Values estimated by a neural network for materials that may not exist (not first-principles results)

Within ML-r2SCAN meta-GGA, a-Si0.5Ta0.36Y0.14O2.11 (remark: a learned potential made the glass) is found to have an estimated bandgap with tail states of 3.98 eV.
Within ML-r²SCAN+rVV10, a-Sn0.48Zn0.43Ga0.09O1.525 (remark: a learned potential made the glass) is found to have a mass density (ρ) of 6.19 g/cc.